ML-r2SCAN gives Sr4Ru3 (space group C2/m, #12) a G-modulus of 15 GPa.